Machine-learning estimates, not calculations

the hexagonal C(0001)/cubic ScNiBi(100) interface was studied in estimated r2SCAN+rVV10 (remark: this method failed a lab check: work of separation), where its work of interfacial separation equals 0.55 J/m2.
P63/mmc LaSeF(10-10) on Fm-3m RbI(100) was studied in estimated r2SCAN+rVV10, where its work of interfacial separation equals 0.22 J/m2.
Within estimated r2SCAN+rVV10, the orthorhombic Ti<sub>9</sub>Se<sub>2</sub>(100)/M-NdNbO<sub>4</sub>(22-1) interface (remark: this method failed a lab check: work of separation) is found to have a work of interfacial separation of 2.47 J/m2.
the Ag(111)/RhSi(110) interface was studied in estimated r2SCAN+rVV10 (remark: this method has passed no lab check, and failed one on pairs that react), where its work of separation (WoS) equals 2.16 J/m2.
the hexagonal Tb(0001)/rhombohedral Ti<sub>8</sub>C<sub>5</sub>(0001) interface was studied in estimated r2SCAN+rVV10, where its work of interfacial separation equals 3.56 J/m2.
Within estimated r2SCAN+rVV10, the cubic LaTe(100)/hexagonal BaAgP(10-10) interface (remark: this method failed a lab check: work of separation) is found to have a work of interfacial separation of 0.82 J/m2.
Within estimated r2SCAN+rVV10, the L12 NbRh<sub>3</sub>(100)/marcasite-type NiSb<sub>2</sub>(010) interface is found to have a work of interfacial separation of 3.18 J/m2.
Within estimated r2SCAN+rVV10, Pm-3n Mo3Ga(110) on Fm-3m Ag(111) is found to have a work of interfacial separation of 2.88 J/m2.
Within estimated r2SCAN+rVV10, the tetragonal Ni<sub>3</sub>P(101)/cubic Laves phase MgCu<sub>2</sub>(111) interface is found to have a work of interfacial separation of 3.03 J/m2.
the cubic YZn(100)/hexagonal AgCoO<sub>2</sub>(0001) interface was studied in estimated r2SCAN+rVV10 (remark: this method failed a lab check: work of separation), where its work of interfacial separation equals 3.46 J/m2.
Within estimated r2SCAN+rVV10, Re(0001) on BaO(110) (rock salt structure) (remark: this method failed a lab check: a work of adhesion's change between two substrates) is found to have a work of separation (WoS) of 1.36 J/m2.
Within estimated r2SCAN+rVV10, the trigonal Ti<sub>2</sub>O(10-10)/tetragonal SnO<sub>2</sub>(101) interface (remark: this method failed a lab check: work of separation) is found to have a work of interfacial separation of 6.51 J/m2.
Within estimated r2SCAN+rVV10, Mo(110) on BaO(110) (rock salt structure) (remark: this method failed a lab check: a work of adhesion's change between two substrates) is found to have a work of separation (WoS) of 1.53 J/m2.
Fm-3m Co(110) on P6/mmm VB2(10-11) was studied in estimated r2SCAN+rVV10, where its work of interfacial separation equals 3.78 J/m2.
Within estimated r2SCAN+rVV10, P4/mcc TaTe4(100) on P213 RuGe(100) (remark: this method failed a lab check: work of separation) is found to have a work of interfacial separation of 1.3 J/m2.
the A15 Cr<sub>3</sub>Si(100)/L12 VRh<sub>3</sub>(111) interface was studied in estimated r2SCAN+rVV10, where its work of interfacial separation equals 5.01 J/m2.